Approximate values: calculated results with some random noise added.

When the a-Ti$_{0.50}$(Si,Ge)0.50/Si$_{0.5}$Ge$_{0.5}$ junction with Si replaced by Ga at site 11 of the amorphous layer (neighbors: 7 Ti + 2 Si, sample 7) is treated with approximate r2SCAN (VASP, relaxed, k points: 4), the shift of the electron barrier is 0.08 eV.
Method: approximate r2SCAN (VASP, relaxed); property: shift of the electron barrier; structure: the Sb_Si defect coordinated to 2 Ti and 3 Si at site 4 in plane 2 of Si/a-Ti$_{0.50}$Si$_{0.50}$ junction sample 23; value: about -0.13 eV.
Question: For the As impurity occupying Si site 5 in layer 1 of an amorphous Ti$_{0.50}$Si$_{0.50}$ contact to Si (1 Ti and 4 Si neighbors, wide sample 6), what is the shift of the electron barrier in approximate r2SCAN (VASP, relaxed)? Answer: -0.10 eV.
If approximate HSE06 (Ansatz, unrelaxed, k points: 2) is used for the P_Si defect coordinated to 1 Co and 3 Si at site 1 in plane 1 of Si/a-Co$_{0.50}$Si$_{0.50}$ junction sample 2, the resulting shift of the electron barrier is -0.4 eV.
For B for Si in plane 5 (site 2, with 4 Si as neighbours) at a contact of amorphous Ti0.50Si0.50 on Si, sample 20, we find the approximate r2SCAN (VASP, relaxed, k points: 4) shift of the electron barrier to be about 1.22 eV.
Checked the approximate r2SCAN (Ansatz, on VASP's structure) shift of the electron barrier for the B-doped a-Ti$_{0.50}$(Si,Ge)0.50 contact on Si$_{0.5}$Ge$_{0.5}$ (wide sample 6, dopant on Ge site 6 in layer 1, coordination 1 Ti + 1 Ge + 2 Si) and got about 0.0 eV.
Question: For the B-for-Si substitution at plane 2, site 1 (4-fold coordinated by Si) in a-Ni$_{0.50}$Si$_{0.50}$-on-Si contact sample 1, what is the shift of the electron barrier in approximate r2SCAN (VASP, relaxed)? Answer: 0.30 eV.
Approximate r2SCAN (VASP, unrelaxed, k points: 4, spin orbit: False) shift of the electron barrier for the Sn-for-Si substitution at plane 2, site 1 (4-fold coordinated by Si) in a-Mo$_{0.33}$Si$_{0.67}$-on-Si contact sample 2: about -0.16 eV.
The approximate r2SCAN (VASP, relaxed) data give the shift of the electron barrier for Se for Si in plane 1 (site 3, with 4 Ti, 1 Ge and 1 Si as neighbours) at a contact of amorphous Ti0.50(Si,Ge)0.50 on Si0.5Ge0.5, sample 10 as -0.1 eV.
The approximate r2SCAN (Ansatz, on VASP's structure) value of the shift of the electron barrier for Sn for Si in plane 4 (site 1, with 4 Si as neighbours) at a contact of amorphous Ti0.50Si0.50 on Si, sample 14 is about 0.1 eV.
The approximate r2SCAN (VASP, relaxed) value of the shift of the electron barrier for the B_Si defect coordinated to 2 Ti and 4 Si at site 1 in plane 2 of Si/a-Ti$_{0.50}$Si$_{0.50}$ junction sample 9 is 0.23 eV.
We consider the Sn-for-Si substitution at plane 4, site 1 (4-fold coordinated by Si) in a-Ti$_{0.50}$Si$_{0.50}$-on-Si contact sample 14, for which the approximate r2SCAN (Ansatz, on VASP's structure, k points: 4, spin orbit: False) shift of the electron barrier is about 0.0 eV.
